ML-DFT (r2SCAN) predicts that a (100)-oriented Zr4B surface in I4/m has a work function of 3.35 eV.
ML-DFT (r2SCAN) gives a (210)-oriented Sc3BO surface in Pnma a work function of 3.03 eV.
ML-DFT (r2SCAN) predicts that a (101)-oriented Pt5AgSi surface in P4/mmm has a work function of 4.93 eV.
ML-DFT (r2SCAN) predicts that the (10-2) surface of Ca2MgAl5BPt10 in C2/m has a work function of 4.25 eV.
ML-DFT (r2SCAN) gives a (114)-oriented Ti4TaC5 surface in I4/mmm a work function of 4.10 eV.
ML-DFT (r2SCAN) gives a (11-20)-oriented CaMgZn17 surface in R3m a work function of 4.13 eV.
ML-DFT (r2SCAN) gives a (001)-oriented Hf3Zr6Sc9Ta2Al20 surface in Pmma a work function of 3.84 eV.
ML-r2SCAN+rVV10 predicts that a (10-12)-oriented LiNdSn surface in P63mc has a work function of 3.36 eV.